Machine-learning estimates, not calculations

Calculations on Pm-3m MgPd(110) on Cmcm SrSn(001) with ML-estimated r2SCAN+rVV10 yield a work of separation of 1.38 J m⁻².

Calculations on Pnnm NiSb2(110) on P42/nmc ZrO2(001) with ML-estimated r2SCAN+rVV10 (remark: this method failed a lab check: work of separation) yield a work of separation of 0.76 J m⁻².

With ML-estimated r2SCAN+rVV10, we obtain for tetragonal MoO2 (101) deposited on cubic FeNi3 (111) a work of separation of 2.31 J m⁻².

With ML-estimated r2SCAN+rVV10, we obtain for P63/mmc LaSeF(10-10) on Pnma CsPbBr3(010) a work of separation of 0.48 J m⁻².

Calculations on cubic YB6 (110) deposited on L12 ScRh3 (100) with ML-estimated r2SCAN+rVV10 yield a work of separation of 4.71 J m⁻².

With ML-estimated r2SCAN+rVV10, we obtain for P63/mmc C(0001) on C2/m In2Ge2O7(110) (remark: this method failed a lab check: work of separation) a work of separation of 0.28 J m⁻².

With ML-estimated r2SCAN+rVV10, we obtain for P4/mmm TaRu(110) on P63/mmc Sr(10-10) a work of separation of 2.15 J m⁻².

With ML-estimated r2SCAN+rVV10, we obtain for R-3m RbDyS2(0001) on P-3m1 MgBe2N2(0001) a work of separation of 0.21 J m⁻².